Approximate values from a learned model for materials that may not exist (not calculations).

Formula & Functional & Remark & Electron barrier [eV] \\
\hline
P6/mmm YSi2(11-20) on P63/mmc SrAgSb(10-10) & ML-r²SCAN+rVV10 with HSE06 band edges & this method failed a lab check & 0.69 \\